Surrogate-model predictions

| Formula | Symmetry | System | Theory | E$_{bind}$ (> 0 is attractive) for neutral pair from neutral constituents [eV] |
|---|---|---|---|---|
| monoclinic HfO2 | P21/c | Nb on Hf's site next to Se on O's site | surrogate HSE | 0.41 |